Within an ML model of a dielectric-dependent hybrid + SOC, LaGaxSc1−xO3 (x = 0.75)/AgNbO3, coherently strained to (001)-oriented KNbO3 (remark: this method failed a lab check) is found to have a conduction-band edge of the second layer above that of the first layer of -3.30 eV.
Within ML-r2SCAN+rVV10, C24F24Br6Sb (P1) is found to have a formation energy from the elements of -0.87 eV/atom.
Na vacancy diffusion in Na2ZnTiS4 (Pc) (ion charge: 1, path: the easiest) was studied in ML-r2SCAN on a learned potential's paths, where its activation energy for migration equals 0.39 eV.
Within ML-r2SCANh, LiBa3Sc2InSb2O5 (I-4m2) is found to have an estimated electronic band gap of 1.46 eV.